These calculated values have been blurred a little, so none is exact

| Compound | Space group | System | Theory | Remark | Result |
|---|---|---|---|---|---|
| GaAs | F-43m | Ti migration by the interstitial mechanism, zinc-blende, charge +2, unpaired electrons: 2 | approximate DFT (r2SCAN) | - | three-dimensional migration energy 1.08 eV |
| rutile tin dioxide | - | migration of the Ga_{Sn}–Vac_{Sn} pair, q=-5 | approximate DFT (r2SCAN) | r2SCAN's barrier changed by -0.32 eV from the smaller supercell to the larger, so it may not be converged in the cell's size; The guest and the vacancy have formal charges of one sign, so they may repel, and be kept together only by the definition | migration energy along [0 0 1] 2.2 eV |
| ordered ferroelectric HZO | - | interstitial S (S_{i}) diffusion, q=+2 | approximate DFT (r2SCAN) | - | migration energy along [1 0 0] 1.35 eV |
| hexagonal lanthanum oxide | - | interstitial Mo (Mo_{i}) diffusion, q=+6 | approximate DFT (r2SCAN) | - | E_m in the (0 0 1) plane 1.82 eV |
| iridium | - | migration of the Pd_{Ir}–Vac_{Ir} pair | approximate DFT (r2SCAN) | - | three-dimensional migration energy 2.4 eV |
| rutile titanium dioxide | - | interstitial Ag (Ag_{i}) diffusion, q=+2, unpaired electrons: 1 | approximate DFT (r2SCAN) | The test that the top is a first-order saddle didn't settle | migration energy along [0 0 1] 0.18 eV |
| rhombohedral yttrium oxyfluoride | - | interstitial In (In_{i}) diffusion, q=+3 | approximate DFT (r2SCAN) | r2SCAN's barrier changed by +0.36 eV from the smaller supercell to the larger, so it may not be converged in the cell's size; In r2SCAN the search met a form with two or more host atoms on other elements' sites, 3.2 eV under the path's top; The lowest form's or the saddle's largest moves, in the smaller cell and then in HSE06, add up to over 0.8 Å, so HSE06's value is less sure | E_m in the (0 0 1) plane 3.79 eV |
| SrTiO3 | I4/mcm | Co migration by the interstitial mechanism, tetragonal, charge +2, unpaired electrons: 1 | approximate hybrid DFT (HSE06) | The search reached its limit of time before it had tried every likely hop, so a lower path is likelier than usual; If the spin changes on the way, to 3 unpaired electrons, the barrier in r2SCAN could be as low as 1.56 eV; If the spin changes on the way, to 3 unpaired electrons, the barrier in HSE06 could be as low as 1.48 eV | three-dimensional migration energy 2.21 eV |
| copper | - | interstitial F (F_{i}) diffusion | approximate DFT (r2SCAN) | - | three-dimensional migration energy 0.12 eV |
| In2O3 | Ia-3 | Si migration by the vacancy mechanism, bixbyite, on In's site, paired with a vacancy of In, charge -2 | approximate DFT (r2SCAN) | - | three-dimensional migration energy 1.99 eV |
| platinum | - | migration of the Cu_{Pt}–Vac_{Pt} pair | approximate DFT (r2SCAN) | - | three-dimensional migration energy 1.73 eV |
| MgO | Fm-3m | Ga migration by the vacancy mechanism, rock-salt, on Mg's site, paired with a vacancy of Mg, charge -1 | approximate hybrid DFT (HSE06) | - | three-dimensional migration energy 2.24 eV |